Estimated by a model fitted to DFT

crystal; theory; remark; work of separation W_sep [J/m^2]
La (111)/baddeleyite-type ZrO2 (111) stack; estimated r2SCAN+rVV10; this method failed a lab check: a work of adhesion's change between two substrates; 1.6
Cu3Al (100) (Pmmn) on GeO2 (10-11) (P3121); estimated r2SCAN+rVV10; this method failed a lab check: work of separation; 1.92
Mg (0001)/MoB2 (01−12) stack; estimated r2SCAN+rVV10; this method has passed no lab check, and failed one on pairs that react; 2.6
Bi2Te3 (0001) (R-3m) on HfSe2 (0001) (P-3m1); estimated r2SCAN+rVV10; -; 0.23
I4/mmm MoSi2(001) on F-43m CdS(100); estimated r2SCAN+rVV10; this method failed a lab check: work of separation; 1
FePt (100) (P4/mmm) on ZnO (11-20) (P63mc); estimated r2SCAN+rVV10; this method failed a lab check: work of separation; 1.63
CoSi2 (111) (Fm-3m) on FePt (001) (P4/mmm); estimated r2SCAN+rVV10; -; 4.04
P63/mmc Tb(0001) on Pnma Nb2C(100); estimated r2SCAN+rVV10; -; 3.72
Ga (100) (Cmce) on MnAs (10-10) (P63/mmc); estimated r2SCAN+rVV10; -; 1.14
SnTe (111) (Fm-3m) on Bi2Te3 (0001) (R-3m); estimated r2SCAN+rVV10; -; 0.38
Zr (0001) (P63/mmc) on TiSb2 (110) (I4/mcm); estimated r2SCAN+rVV10; -; 3.46
Sr2Ru3O10 (100) (C2/m) on CsICl2 (01-12) (R-3m); estimated r2SCAN+rVV10; this method failed a lab check: work of separation; 0.35
PdHg (110) (P4/mmm) on K2Te (111) (Fm-3m); estimated r2SCAN+rVV10; this method failed a lab check: work of separation; 0.4
Zn (0001)/WSi2 (110) stack; estimated r2SCAN+rVV10; this method has passed no lab check, and failed one on pairs that react; 2
Bi2Al4O9 (010) (Pbam) on LaTaO4 (001) (P21/c); estimated r2SCAN+rVV10; -; 0.96
LaTe (100) (Fm-3m) on Nb (100) (Im-3m); estimated r2SCAN+rVV10; -; 2.12
ZnAl2S4 (111) (Fd-3m) on KSmS2 (0001) (R-3m); estimated r2SCAN+rVV10; -; 0.89
P-3m1 Ti2O(0001) on Fm-3m YSb(100); estimated r2SCAN+rVV10; -; 2.31
Nb (110) (Im-3m) on BiPO4 (10-10) (P3121); estimated r2SCAN+rVV10; this method failed a lab check: work of separation; 2.15
I-42m V3S(101) on Fm-3m Th(100); estimated r2SCAN+rVV10; -; 2.76
Ti8C5 (0001) (R-3m) on CoSn2 (110) (I4/mcm); estimated r2SCAN+rVV10; -; 3.46
NbRu (110) (P4/mmm) on TaTe4 (100) (P4/mcc); estimated r2SCAN+rVV10; -; 2.01
P-3m1 Pr2O3(01-11) on Fm-3m CeO2(111); estimated r2SCAN+rVV10; -; 1.65
ZrGe (001) (Pnma) on PbBr2 (001) (Pnma); estimated r2SCAN+rVV10; this method failed a lab check: work of separation; 0.73